Estimates from a network trained on simulations (not first-principles results).

- Al21In8P71 glass: ML-DFT-r2SCAN (remark: a learned potential made the glass) static dielectric constant 12.8
- As10Ge58S23Se9 glass: ML-DFT-r2SCAN (remark: a learned potential made the glass) static dielectric constant 20.4
- amorphous Zn54Si30W16 oxide: ML-DFT-r2SCAN (remark: a learned potential made the glass) static dielectric constant 9.2
- amorphous Si75Ag25 oxide: ML-DFT-r2SCAN (remark: a learned potential made the glass) static dielectric constant 5.86
- Si0.88Y0.12OxNy glass (N/(N+O) = 0.37): ML-DFT-r2SCAN (remark: a learned potential made the glass) static dielectric constant 7.19
- amorphous In57Sb25Zn18 oxide: ML-DFT-r2SCAN (remark: a learned potential made the glass) static dielectric constant 15.5
- Zr0.51Si0.49OxNy glass (N/(N+O) = 0.75): ML-DFT-r2SCAN (remark: a learned potential made the glass) static dielectric constant 18.7
- Si0.93Ca0.07OxNy glass (N/(N+O) = 0.12): ML-DFT-r2SCAN (remark: a learned potential made the glass) static dielectric constant 4.98
- Sn0.27In0.27Ge0.26Zn0.2O1.665 glass: ML-DFT-r2SCAN (remark: a learned potential made the glass) static dielectric constant 13.3
- Ga20Te72Ti8 glass: ML-DFT-r2SCAN (remark: a learned potential made the glass) static dielectric constant 24.0
- amorphous W73La14Ge13 oxide: ML-DFT-r2SCAN (remark: a learned potential made the glass) static dielectric constant 10.5
- Ta0.39Hf0.37Al0.24O2.075 glass: ML-DFT-r2SCAN (remark: a learned potential made the glass) static dielectric constant 15.9
- Si0.96P0.04OxNy glass (N/(N+O) = 0.42): ML-DFT-r2SCAN (remark: a learned potential made the glass) static dielectric constant 5.71
- K0.69Hf0.31OxNy glass (N/(N+O) = 0.46): ML-DFT-r2SCAN (remark: a learned potential made the glass) static dielectric constant 12.2
- Sn0.48Ga0.35Nb0.17O1.91 glass: ML-DFT-r2SCAN (remark: a learned potential made the glass) static dielectric constant 14.5
- Ge0.2Se0.5S0.3 glass: ML-DFT-r2SCAN (remark: a learned potential made the glass) static dielectric constant 6.61
- Hf0.87Y0.07Si0.06OxNy glass (N/(N+O) = 0.5): ML-DFT-r2SCAN (remark: a learned potential made the glass) static dielectric constant 23.5
- Ti0.59Nb0.26La0.15O2.055 glass: ML-DFT-r2SCAN (remark: a learned potential made the glass) static dielectric constant 28.8
- As32Ge55Se13 glass: ML-DFT-r2SCAN (remark: a learned potential made the glass) static dielectric constant 21.9
- amorphous B57Al43 oxynitride with 39% N: ML-DFT-r2SCAN (remark: a learned potential made the glass) static dielectric constant 6.68
- Si0.81B0.1Al0.09OxNy glass (N/(N+O) = 0.1): ML-DFT-r2SCAN (remark: a learned potential made the glass) static dielectric constant 4.29
- Hf0.52Zr0.35Al0.13O1.935 glass: ML-DFT-r2SCAN (remark: a learned potential made the glass) static dielectric constant 19.6
- amorphous Si95Mo5 oxide: ML-DFT-r2SCAN (remark: a learned potential made the glass) static dielectric constant 3.94
- Ba0.4Si0.37B0.23O1.485 glass: ML-DFT-r2SCAN (remark: a learned potential made the glass) static dielectric constant 9.2